| formula | space group | functional | formation energy [eV/atom] |
|---|---|---|---|
| Al3Zn20BiN16 | P2/c, #13 | ML-r²SCAN | -0.24 |
| Ba12Ti8O27 | P-1, #2 | ML-r²SCAN+U | -3.31 |
| BaAlGa4Ir2Rh2 | I4/mmm, #139 | ML-r²SCAN | -0.71 |
| CrNi6Br | P-6m2, #187 | ML-r²SCAN | 0.06 |
| Mo3Ga | Pm-3m, #221 | ML-r²SCAN | -0.08 |
| CaIn2FeGePt5 | Pmmm | ML-GGA-PBEsol | -0.50 |
| Ba2InGaSi2 | Ibam | ML-r²SCAN | -0.44 |
| KTeOF5 | P4/nmm, #129 | ML-r²SCAN | -2.23 |
| ZrIr36Fe23 | R3, #146 | ML-r²SCAN | -0.12 |
| MgSiMo4O15 | C2, #5 | ML-r²SCAN | -2.25 |
| KMoO2(AsO4) | Pnma, #62 | ML-r²SCANh | -1.89 |
| Ca6CoIn2 | P-62m, #189 | ML-r²SCAN | -0.20 |